Surrogate-model predictions for known or invented materials:

Calculations on non-crystalline Ge$_{42}$As$_{15}$Te$_{27}$Se$_{16}$ with an ML model of a learned potential yield a mass density ρ$_m$ of 5.01 g/cc.